# Estimates from a network trained on simulations for real and hypothetical materials (not simulated directly)

Task: estimate the ML-HSE06 + spin-orbit coupling result for the junction between InxGa1−xAs (x = 0.1875) and In0.625Al0.375As0.1875P0.8125 grown on In0.1875Al0.8125Sb(001) (remark: this method failed a lab check).
Answer: VBO (In0.1875Ga0.8125As relative to In0.625Al0.375As0.1875P0.8125) 0.48 eV

Q: What does ML-r2SCAN+rVV10 give for the (0001) face of Sn3K2Te6 (R-3m)?
A: The work function φ is 4.59 eV.

Q: What does ML-r2SCAN+rVV10 give for Y0.97Lu0.03O1.5 glass (remark: a learned potential made the glass)?
A: The Young's modulus is 111 GPa.

Task: estimate the ML-r2SCAN result for a neutral vacant Zr site in Zr2Ge3 (Immm) (Zr-rich).
Answer: E_form 3.20 eV

Q: What does ML-r2SCAN+rVV10 with HSE06 band edges give for Rh(111) on top of Ga2O3(100) (β-gallia type)?
A: The n-type barrier height is 0.79 eV.

Q: What does ML-r2SCAN give for the (001) face of SrCu2Sn2Bi4 (P2/m)?
A: The surface energy per unit area is 0.31 J m-2.

Q: What does ML-r2SCAN+rVV10 give for Si0.63Sb0.08S0.29 glass (remark: a learned potential made the glass)?
A: The density ρ is 2.82 g/cm3.

Q: What does ML-r2SCAN with hybrid band edges give for an a-Ta0.8Zr0.2O2.4 gate dielectric on GaAs (remark: a learned potential made the glass; this method failed a lab check)?
A: The conduction-edge offset (barrier for electrons) is 1.22 eV.

Task: estimate the ML-r2SCAN result for BaIrAl4Si2 (P4/mmm).
Answer: free-carrier plasma frequency 3.47 eV

Q: What does an ML model of a learned potential give for Ga0.07Si0.1Te0.14Se0.69 glass?
A: The density ρ is 4.19 g/cm3.

Q: What does an ML model of a learned potential give for amorphous Si63Sr37 oxide?
A: The density ρ is 3.18 g/cm3.

Q: What does ML-HSE06 + spin-orbit coupling give for the junction between Si and Si0.84375Ge0.0625Sn0.09375 grown on Si0.5Ge0.5(001) (remark: this method failed a lab check)?
A: The VBO (Si relative to Si0.84375Ge0.0625Sn0.09375) is -0.19 eV.

Q: What does ML-r2SCAN+rVV10 give for the Pb(100)/ML MoSi2N4 junction?
A: The unrelaxed separation energy per unit area is 0.28 J m-2.

Task: estimate the ML-r2SCAN+rVV10 result for RhSeCl (Pnma) (remark: without LO-TO splitting).
Answer: top zone-centre optical mode 304 cm⁻¹

Task: estimate the ML-HSE06 result for BaBiO2Br (Pnma).
Answer: predicted bandgap energy 4.34 eV

Task: estimate the ML-r2SCAN on a learned potential's paths result for Ga migration by the vacancy mechanism in GaP (Imm2) (charge: 3, path: the easiest).
Answer: migration energy 1.84 eV

Q: What does ML-r2SCAN+rVV10 give for Sn0.65La0.35O1.825 glass (remark: a learned potential made the glass)?
A: The Young's modulus is 102 GPa.

Task: estimate the ML-BEEF-vdW, on RPBE's structures result for the (131) face of MnFe3CoB4W3 (Fmmm).
Answer: E_ads of CO (BEEF-vdW) -1.88 eV

Task: estimate the ML-r2SCAN+rVV10 result for the Dy_Mo + Mo_Dy antisite pair in DyMo3Se3 (P63/m) (charge: 0).
Answer: formation energy of a close antisite pair 4.94 eV

Q: What does ML-r2SCAN give for Ac7Pt5Tl (Cmcm)?
A: The rigidity modulus is 18.3 GPa.

Q: What does ML-HSE06 + spin-orbit coupling give for the junction between Si1−xGex (x = 0.3125) and CdxMg1−xS (x = 0.125) grown on Ge(110) (remark: this method failed a lab check)?
A: The CBO (Cd0.125Mg0.875S relative to Si0.6875Ge0.3125) is 0.44 eV.

Q: What does ML-r2SCAN+rVV10 with HSE06 band edges give for Sc(0001) on top of β-NaFeO2-type LiGaO2(100)?
A: The n-type barrier height is 0.62 eV.

Q: What does ML-HSE06 give for Ag2HgSnF8 (P2/m)?
A: The predicted bandgap energy is 2.42 eV.

Task: estimate the ML-r2SCAN with HSE06's shift result for amorphous Mg69Al31 oxynitride with 50% N (remark: a learned potential made the glass; this method failed a lab check).
Answer: predicted optical band gap (Tauc) 3.10 eV

Task: estimate the ML-r2SCAN with HSE06 band edges result for a Mo substitutional on As in Ca2BiO2(AsO4) (Cmc21) (remark: further charges may be stable).
Answer: E(1+/0) - E_VBM 2.92 eV

Task: estimate the ML-r2SCAN result for Ca4BiSbTe (I212121).
Answer: me* 0.82 m₀

Q: What does ML-r2SCAN give for the VRh/GaN(000-1) interface?
A: The interfacial energy is 0.33 J m-2.

Q: What does ML-HSE06 give for Br vacancy in AcBr3 (P63/m) (remark: further charges may be stable)?
A: The E(1+/0) - E_VBM is 3.99 eV.

Task: estimate the ML-r2SCAN result for AgZnF6 (P-1) (at 300 K).
Answer: phonon thermal conductivity of the isotopically pure crystal 4.3 W/m·K

Q: What does ML-r2SCAN give for the (100) face of MgVRh2 (P4/mmm)?
A: The surface energy per unit area is 2.09 J m-2.

Q: What does ML-HSE06 give for a Se antisite on the Mo site in Hf2GaMoSe7 (I-42m) (remark: further charges may be stable)?
A: The acceptor ionization energy (0/1−) is 0.86 eV.

Q: What does ML-DD-RSH-CAM give for Li on Zn's site in HgZnSe2 (Pna21) (remark: further charges may be stable)?
A: The E(1+/0) - E_VBM is 0.02 eV.